Surrogate-model predictions

We ran estimated r2SCAN+rVV10 on spinel ZnRh2O4(100)/orthorhombic As2O5(100) and found that its work of separation is 2.04 J/m². When orthorhombic CuTe(001)/B27-TiB(001) is calculated with estimated r2SCAN+rVV10, the work of separation is 1.5 J/m². When orthorhombic NiGe(101)/SnSe(100) (Pnma) is calculated with estimated r2SCAN+rVV10 (remark: this method failed a lab check: work of separation), the work of separation is 1.02 J/m². When orthorhombic YGe3(010)/cubic K2PtCl6(110) is calculated with estimated r2SCAN+rVV10 (remark: this method failed a lab check: work of separation), the work of separation is 2.16 J/m². We ran estimated r2SCAN+rVV10 on orthorhombic Ru5Si3(100)/hexagonal Ta4AlC3(0001) and found that its work of separation is 5.06 J/m². We ran estimated r2SCAN+rVV10 on tetragonal V8N(110)/tetragonal Nd2O2Te(103) (remark: this method failed a lab check: work of separation) and found that its work of separation is 2.03 J/m². When trigonal SiTe2(0001)/rhombohedral RbHoO2(10-11) is calculated with estimated r2SCAN+rVV10 (remark: this method failed a lab check: work of separation), the work of separation is 0.39 J/m². We ran estimated r2SCAN+rVV10 on P42/mbc SeO2(100) on Pnna SnWO4(010) and found that its work of separation is 0.29 J/m². We ran estimated r2SCAN+rVV10 on P-3m1 BaMg2Sb2(0001) on P63mc CdSe(10-10) and found that its work of separation is 0.67 J/m². When hcp Os(10-10)/cubic NaCl(100) is calculated with estimated r2SCAN+rVV10 (remark: this method failed a lab check: work of separation), the work of separation is 0.46 J/m². We ran estimated r2SCAN+rVV10 on hexagonal Mg(0001)/tetragonal Pt3Ge(211) and found that its work of separation is 3.25 J/m². When P4132 Ta3Al2C(110) on Fm-3m K2S(110) is calculated with estimated r2SCAN+rVV10 (remark: this method failed a lab check: work of separation), the work of separation is 1.11 J/m².